# ML estimates for materials that may not exist (not simulated directly)

nickel (001)/diamond-structured carbon (001) by ML-r2SCAN+rVV10 with HSE06 band edges -> electron barrier 4.38 eV
amorphous Si66Al34 oxynitride with 10% N by ML-r²SCAN (remark: a learned potential made the glass) -> formation energy -2.74 eV/atom
TiNi4Ir4 (space group R3) by ML-r²SCAN -> plasma frequency 2.89 eV
Ca10In2Si14Hg7As21P11 (space group P-1) by ML-r2SCANh -> static permittivity 19.1
platinum (001)/palladium silicide (10−11) by ML-r2SCAN+rVV10 (remark: this method failed a lab check) -> work of separation 3.59 J/m²
PbTiO3 (space group P4mm) by ML-r²SCAN -> static permittivity 46.5
amorphous Al0.65Si0.35OxNy (N/(N+O) = 0.23) by ML-HSE (remark: a learned potential made the glass) -> estimated gap with tail states 4.41 eV
amorphous Nd0.6Ta0.4O1.9 on Ge by ML-r2SCAN with hybrid band edges (remark: a learned potential made the glass; this method failed a lab check; 4f levels left out) -> electron barrier 2.55 eV
FeYN2 (space group Pna2_1), N vacancy defect (v_N) by ML-HSE (remark: further charges may be stable) -> transition level above valence band (+1/0) 1.84 eV
Gd5UMo2O15 (space group P1), temperature: 300 K by ML-r²SCAN -> isotopically pure lattice thermal conductivity 4.0 W/(m K)
amorphous As22Se78 by an ML model of a learned potential -> density 4.18 g/cm³
C8H6BrIN2O3 (space group P-1) by ML-HSE -> electronic permittivity 3.23
Y3ScSb4Se12(101) surface (space group Cc) by ML-r2SCAN+rVV10 -> ionization potential 5.39 eV
Ti2InN MAX phase by ML-r²SCAN -> mean linear thermal expansion at 300 K 8.8 ppm/K
RuTe2 (space group Pa-3), F on Te's site, in the growth that favours it most by ML-r2SCAN with HSE06 band edges (remark: further charges may be stable) -> formation energy with Fermi level in mid gap 1.56 eV
CaSO4 (space group Pnma), (111) surface, from the bulk band edges by ML-r²SCAN -> ionization potential 7.64 eV
Mn3Zn6Ga3Fe4Pt3O32 (space group C2/c), temperature: 300 K by ML-r2SCAN+U -> isotopically pure lattice thermal conductivity 8.3 W/(m K)
MgTi3V2Si2O16 (space group P2_1/c) by ML-r²SCAN -> estimated band gap 2.61 eV
BaBr2 (barium bromide) (space group R-3m) by ML-HSE -> electronic permittivity 3.03
Na2AlVSi3S14 (space group P-1), temperature: 300 K by ML-r²SCAN -> isotopically pure lattice thermal conductivity 0.70 W/(m K)
CoAlF6 (space group Pc) by ML-HSE -> electronic permittivity 2.43
GaAl3N4 (space group Cm), Cr dopant on a Ga site (Cr_Ga) by ML-HSE (remark: further charges may be stable) -> transition level above valence band (0/-1) 3.75 eV
Sn5S6 (space group R-3m), neutral S vacancy defect (v_S), S-rich by ML-r2SCAN+rVV10 -> defect formation energy 1.27 eV
hexagonal lithium arsenide (0001) grown on trigonal GST (0001) by ML-r2SCAN+rVV10 (remark: this method failed a lab check) -> work of separation 0.44 J/m²
Cs3MgTiBr9(0001) surface (space group P6_322) by ML-r²SCAN -> surface energy 0.10 J/m²
RbCuUSe3 (space group Cmcm) by ML-r2SCAN+rVV10 -> hole mass 4.3 m_e
LaF3 (lanthanum fluoride) (space group Pnma), (010) surface by ML-r²SCAN -> ionization potential 8.94 eV
Fm-3m PbS(100) on P63/mmc LiO(10-10) by ML-r2SCAN+rVV10 with HSE06 band edges -> valence offset (film less substrate) 0.84 eV
MgSnSbP (space group I2_12_12_1) by ML-r2SCAN+rVV10 -> mean lattice thermal conductivity with one isotope of each element at 300 K by the Boltzmann equation in r2SCAN 7.7 W/(m K)
platinum (001)/dimolybdenum boride (101) by ML-r2SCAN+rVV10 (remark: this method failed a lab check) -> work of separation 5.25 J/m²
C10H10ClNO3 (space group P-1) by ML-r2SCAN+rVV10 (remark: without LO-TO splitting) -> top optical phonon 3244 cm⁻¹
Pt3Si (space group R3m) by ML-r²SCAN -> plasma frequency 3.61 eV